Estimates for ideal, clean interfaces

Task: estimate the ML-r2SCAN+rVV10 result for orthorhombic BaCO3(001) deposited on 4H SiC(0001)B.
Answer: separation work 1.44 J/m^2

Task: estimate the ML-r2SCAN+rVV10 result for cubic Si(100) deposited on orthorhombic Sr3P4(110).
Answer: separation work 1.51 J/m^2

Q: What does ML-r2SCAN+rVV10 give for cubic LaS(100) deposited on half-Heusler YNiSb(100) (remark: this method failed a lab check: work of separation)?
A: The separation work is 1.34 J/m^2.

Task: estimate the ML-r2SCAN+rVV10 result for tetragonal V3B2(110) deposited on cubic VH2(111).
Answer: separation work 4.24 J/m^2

Q: What does ML-r2SCAN+rVV10 give for rutile-type IrO2(100) deposited on body-centered cubic Mo(100)?
A: The separation work is 4.94 J/m^2.

Task: estimate the ML-r2SCAN+rVV10 result for Pt(001) on VSi2(0001) (C40 structure) (remark: this method has passed no lab check, and failed one on pairs that react).
Answer: ideal work of separation (W_sep) 5.04 J/m^2

Q: What does ML-r2SCAN+rVV10 give for I4/mmm TaNi2(001) on Pnma Pt2Ge3(100)?
A: The separation work is 3.63 J/m^2.

Task: estimate the ML-r2SCAN+rVV10 result for hexagonal Ru(0001) deposited on cubic PrB6(111).
Answer: separation work 3.16 J/m^2

Task: estimate the ML-r2SCAN+rVV10 result for the interface between Cu(001) and MoO2(100) (remark: this method has passed no lab check, and failed one on pairs that react).
Answer: ideal work of separation (W_sep) 1.59 J/m^2

Q: What does ML-r2SCAN+rVV10 give for cubic YB6(110) deposited on orthorhombic PrScO3(001) (remark: this method failed a lab check: work of separation)?
A: The separation work is 2.17 J/m^2.

Task: estimate the ML-r2SCAN+rVV10 result for cubic HfC(100) deposited on rhombohedral HgIn(01-12).
Answer: separation work 1.3 J/m^2

Q: What does ML-r2SCAN+rVV10 give for ε-Ni3N(0001) deposited on hexagonal Ru(0001)?
A: The separation work is 5.31 J/m^2.

Q: What does ML-r2SCAN+rVV10 give for Fm-3m Co2MnGe(100) on Pmc21 InGaN2(100) [wurtzite (11-20)] (remark: this method failed a lab check: work of separation)?
A: The separation work is 3.09 J/m^2.

Q: What does ML-r2SCAN+rVV10 give for the interface between Ir(001) and Ta-terminated Ta2N(0001) (remark: this method has passed no lab check, and failed one on pairs that react)?
A: The ideal work of separation (W_sep) is 7.61 J/m^2.

Q: What does ML-r2SCAN+rVV10 give for hexagonal Pd2Ge(11-21) deposited on trigonal GeO2(10-10) (remark: this method failed a lab check: work of separation)?
A: The separation work is 2.14 J/m^2.

Task: estimate the ML-r2SCAN+rVV10 result for tetragonal ZnGeAs2(110) deposited on cubic Rb2O(110).
Answer: separation work 1.21 J/m^2